Compound & Space group & Case & Functional & Remark & Result \\
\hline
YbCu$_4$Ag & F$\bar{4}$3m & - & ML-r²SCAN+rVV10 & - & modulus of the electron spin polarization P(E$_F$) 15 % \\
SrZn$_2$O$_3$ & Immm & - & ML-r²SCAN & - & electronic zero-frequency reflectivity R(0) 0.12 \\
Mg5Pd2Pt2Au & P3c1 & - & ML-r²SCAN & - & imaginary part of the relative permittivity at 633 nm 11 \\
Sc2MgRh4Zn & P4/mmm & - & ML-r²SCAN & - & 12 component of the elastic stiffness tensor in Voigt notation 105 GPa \\
Au$_2$Ag$_2$Ti & I4/mmm & - & ML-r²SCAN & - & −Re(ε)/Im(ε) at a wavelength of 633 nm 0.4 \\
KNa$_3$Pt$_4$As$_4$S$_8$ & Cm & - & ML-r²SCAN+rVV10 & - & F$_{vib}$(1000 K) -381 meV per atom \\
Hf2Al2Bi3Mo2C5 & P-6m2 & - & ML-r²SCAN & - & DOS at the Fermi level 0.28 per eV per atom \\
Au6TeSe & Amm2 & - & ML-r²SCAN & - & ε$_2$ at 1.5 eV excluding the intraband (Drude) term 23 \\
ZnGeP$_2$ & I$\bar{4}$2d & Al at the Ge position, at the chemical potential limit most favorable to the defect & ML-r²SCAN with HSE06 band edges & further charges may be stable & ΔE$_f$(q = -1) with the Fermi energy at the VBM 0.8 eV \\
MgAu$_6$Bi & P4/mmm & - & ML-r²SCAN & - & ε$_2$ at 5 eV excluding the intraband (Drude) term 5.1 \\
SrMnNiF$_6$ & I$\bar{4}$ & - & ML-r²SCAN+U & - & energy separation to the next conduction band of the same spin 0.1 eV \\
Bi2B3S7 & Cmc21 & - & ML-r²SCAN+rVV10 & - & constant-volume specific heat (Cv, 298 K) 0.35 kJ/(kg K) \\